Estimates, from a fitted model

For each compound: ML-estimated characteristic Debye temperature [kelvins]; ML-estimated energy of formation [eV atom⁻¹]
Ta-Hf compound Ta0.33Hf0.67 is 150 -0.06
zinc nitride (ZnN) is 450 0.10
sodium tungsten bismuth oxide (Na2W2Bi2O) is 160 -0.46
EuCuSeO is 240 -1.9
Zr4Mn2O is 310 -0.9
tantalum selenide (Ta2Se5) is 190 -0.78
chromium arsenide (CrAs2) is 430 -0.22
strontium yttrium zinc oxide (SrY2ZnO5) [Immm] is 460 -3.3
Er-Mn-Ga-Al compound Er4MnGa11.76Al0.24 is 310 -0.53
Na2BeReF8 is 300 -2.8
NbAlB2 is 770 -0.59
Cu-Hg-Yb compound Cu2HgYb is 190 -0.27
Nb-Ti-Ni compound NbTiNi is 350 -0.26
europium telluride (Eu2Te3) is 170 -1.6
beryllium chloride (Be13Cl) is 1100 -0.16
Sr-Bi compound SrBi2 is 150 -0.67